Estimates for ideal, clean interfaces

We ran estimated r2SCAN+rVV10 on MnPd(001) [P4/mmm] on top of Hf3Ge2(100) [P4/mbm] and found that its work of separation per unit area is 3.6 J/m^2.
When YNi2(111) [Fd-3m] on top of PdAs2(100) [Pa-3] is calculated with estimated r2SCAN+rVV10, the work of separation per unit area is 3.1 J/m^2.
We ran estimated r2SCAN+rVV10 on AlInP2(100) [P-4m2] [zincblende (110)] on top of SrHfO3(001) [Pnma] and found that its work of separation per unit area is 1.9 J/m^2.
When Zr2InN(0001) [P63/mmc] on top of V2AlC(0001) [P63/mmc] is calculated with estimated r2SCAN+rVV10, the work of separation per unit area is 4.5 J/m^2.
When P63/mmc Sr(10-10) on P42/mnm IrO2(110) is calculated with estimated r2SCAN+rVV10, the work of separation per unit area is 3.8 J/m^2.
We ran estimated r2SCAN+rVV10 on TaNi3(010) [Pmmn] on top of YGa2(0001) [P6/mmm] and found that its work of separation per unit area is 3.6 J/m^2.
We ran estimated r2SCAN+rVV10 on SrCu2O2(100) [I41/amd] on top of B6O(01-12) [R-3m] and found that its work of separation per unit area is 2.4 J/m^2.
When BaMoO3(110) [Pm-3m] on top of Nb3S4(11-20) [P63/m] is calculated with estimated r2SCAN+rVV10, the work of separation per unit area is 1 J/m^2.
We ran estimated r2SCAN+rVV10 on NbC(100) [Fm-3m] on top of Mo3Te4(10-11) [R-3] and found that its work of separation per unit area is 1 J/m^2.
We ran estimated r2SCAN+rVV10 on Au(111) [Fm-3m] on top of Ta2Ni(101) [I4/mcm] and found that its work of separation per unit area is 4 J/m^2.
We ran estimated r2SCAN+rVV10 on I4/mmm Pt2Si(112) on P6/mmm YB2(11-20) and found that its work of separation per unit area is 3.5 J/m^2.
When YbIn(100) [Pm-3m] on top of Cr5B3(112) [I4/mcm] is calculated with estimated r2SCAN+rVV10, the work of separation per unit area is 2.9 J/m^2.
We ran estimated r2SCAN+rVV10 on CuAl2(101) [I4/mcm] on top of TiB(001) [Pnma] and found that its work of separation per unit area is 3.7 J/m^2.
We ran estimated r2SCAN+rVV10 on Fd-3m HfMo2(110) on I41/a BaMoO4(112) (remark: this method failed a lab check: work of separation) and found that its work of separation per unit area is 1.7 J/m^2.
We ran estimated r2SCAN+rVV10 on FeSn(10-10) [P6/mmm] on top of Bi(0001) [R-3m] and found that its work of separation per unit area is 0.9 J/m^2.
When GdScO3(001) [Pnma] on top of HfGeTe4(010) [Cmc21] is calculated with estimated r2SCAN+rVV10, the work of separation per unit area is 0.3 J/m^2.